compound & method & remark & hole barrier from the first layer into the second [eV] \\
\hline
In$_{0.0625}$Al$_{0.25}$Ga$_{0.6875}$N/AlN interface, pseudomorphic on GaN(10$\bar{1}$0) & ML-HSE06+SOC & this method failed a lab check & 0.52 \\
GaAs$_{0.0625}$P$_{0.375}$Sb$_{0.5625}$/AlSb$_{0.875}$As$_{0.125}$ interface, pseudomorphic on GaSb(001) & ML-HSE06+SOC & this method failed a lab check & 0.39 \\
Ga$_{0.0625}$In$_{0.9375}$As/Al$_{0.5625}$In$_{0.4375}$As interface, pseudomorphic on GaAs(001) & ML-HSE06+SOC & this method failed a lab check & 0.47 \\
In0.0625Al0.9375P/AlSb on Ge(110) & ML-HSE06+SOC & this method failed a lab check & -1.61 \\